Compound, Symmetry, Method, Result
cubic Fr2NaPuI6, Fm-3m, ML-r2SCAN+U+rVV10, effective mass of a hole (m*h) 4.9 mₑ
monoclinic Mg2Si3WC2N4, P21/m, "ML-HSE06 with spin-orbit coupling where it matters, averaged at 300 K, over all directions", average hole effective mass (HSE06) 0.60 mₑ
monoclinic Nb2H4Se2S6O9, C2/c, ML-r2SCAN+rVV10, effective mass of a hole (m*h) 4.3 mₑ
monoclinic Ca2ScNbO6, C2/m, ML-r²SCAN, effective mass of a hole (m*h) 2.42 mₑ